Zr3RhPdGa3Ge (space group P-6) / ML-r2SCAN / R(450 nm): 50.7 %